* TiRhAu2 (P4/nmm), neutral Au vacancy, Au-rich: ML-DFT-r2SCAN formation energy 0.78 eV
* Hf-La-Mg-O glass (cation ratio Hf:La:Mg = 42:32:26): ML-r2SCAN+rVV10 (remark: a learned potential made the glass) mass density ρm 7.11 g/cm3